ML-r2SCAN predicts that the Tb-Mg-In compound Tb$_{3}$MgIn$_{2}$ in Cmmm has a resistivity at 300 K of 54 μΩ cm.
ML-r2SCAN predicts that Zr5Sr12 in R-3m has a resistivity at 300 K of 120 μΩ cm.
ML-PBEsol predicts that Na3Co2 in P4/mmm has a resistivity at 300 K of 16.0 μΩ cm.
ML-r2SCAN gives the Ca-Zn compound CaZn in Pm$\bar{3}$m a resistivity at 300 K of 12.0 μΩ cm.
ML-r2SCAN predicts that the Mg-Sc-Ga-Rh compound MgSc$_{3}$Ga$_{16}$Rh$_{4}$ in P2/m has a resistivity at 300 K of 47 μΩ cm.
ML-r2SCAN gives rubidium copper antimonide (RbCuSb) in P6$_{3}$mc a resistivity at 300 K of 31.5 μΩ cm.
ML-r2SCAN predicts that yttrium copper bismuth sulfide (Y$_{4}$Cu$_{10}$Bi$_{2}$S) in P2/m has a resistivity at 300 K of 42.3 μΩ cm.
ML-r2SCAN predicts that strontium titanium cadmium silicide (Sr$_{3}$Ti$_{4}$Cd$_{6}$Si$_{2}$) in P3m1 has a resistivity at 300 K of 95 μΩ cm.
ML-r2SCAN predicts that vanadium titanium nitride (V$_{3}$TiN$_{4}$) in Fmm2 has a resistivity at 300 K of 17.6 μΩ cm.
ML-r2SCAN gives KGe2Tl in Pmma a resistivity at 300 K of 63 μΩ cm.
ML-r2SCAN gives Ca2Zr4BAu5N3 in R3 a resistivity at 300 K of 69 μΩ cm.
ML-PBEsol gives TmAu2Si2 in I4/mmm a resistivity at 300 K of 18.5 μΩ cm.
ML-PBEsol + spin-orbit coupling predicts that the Ba-Pd compound BaPd in R$\bar{3}$m has a resistivity at 300 K of 35.4 μΩ cm.
ML-PBEsol + spin-orbit coupling predicts that the Pd-Ir compound PdIr in P4/mmm has a resistivity at 300 K of 12.4 μΩ cm.
ML-r2SCAN gives In5Au2 in C2/c a resistivity at 300 K of 23.3 μΩ cm.
ML-PBEsol predicts that the Co-Ni-Pd-Pt compound CoNi$_{3}$Pd$_{8}$Pt$_{8}$ in I4/mmm has a resistivity at 300 K of 7.1 μΩ cm.
ML-r2SCAN predicts that Sc$_{4}$Nb$_{2}$Re$_{3}$Ru$_{3}$Au$_{6}$ in Pmma has a resistivity at 300 K of 38.3 μΩ cm.
ML-r2SCAN predicts that iron platinum arsenide (FePt$_{5}$As) in P4/mmm has a resistivity at 300 K of 30.9 μΩ cm.
ML-r2SCAN predicts that the Ho-Au-In compound Ho$_{2}$Au$_{2}$In in P4/mbm has a resistivity at 300 K of 43.0 μΩ cm.
ML-r2SCAN predicts that barium ruthenium phosphide (BaRu$_{2}$P$_{2}$) in I4/mmm has a resistivity at 300 K of 23.8 μΩ cm.
ML-r2SCAN gives scandium indium phosphide (Sc$_{2}$In$_{6}$P$_{5}$) in I4/mmm a resistivity at 300 K of 55 μΩ cm.
ML-r2SCAN gives Mg$_{3}$Zr$_{8}$Ag$_{14}$SbPd$_{2}$ in P4mm a resistivity at 300 K of 39.4 μΩ cm.
ML-r2SCAN gives VSiNi$_{3}$Mo$_{3}$P$_{3}$Os in P3m1 a resistivity at 300 K of 64 μΩ cm.
ML-r2SCAN predicts that strontium arsenide (Sr$_{4}$As$_{3}$) in I$\bar{4}$3d has a resistivity at 300 K of 158 μΩ cm.
ML-PBEsol gives Y2S in Pnnm a resistivity at 300 K of 96 μΩ cm.
ML-PBEsol gives Ta$_{3}$SiC in Cmcm a resistivity at 300 K of 34.2 μΩ cm.
ML-r2SCAN gives Ho$_{3}$Ge$_{9}$Sn$_{3}$Pb$_{2}$ in P$\bar{6}$2m a resistivity at 300 K of 62 μΩ cm.
ML-r2SCAN gives cobalt copper phosphide (CoCuP$_{4}$) in R$\bar{3}$m a resistivity at 300 K of 29.0 μΩ cm.
ML-r2SCAN predicts that SrAu in Cmcm has a resistivity at 300 K of 18.9 μΩ cm.
ML-r2SCAN gives TaSiN in P4/nmm a resistivity at 300 K of 31.1 μΩ cm.
ML-PBEsol gives the Ni-Pt compound Ni$_{7}$Pt in Fm$\bar{3}$m a resistivity at 300 K of 3.40 μΩ cm.
ML-r2SCAN predicts that Ca$_{2}$SiRh$_{5}$B$_{2}$ in P4/mbm has a resistivity at 300 K of 18.4 μΩ cm.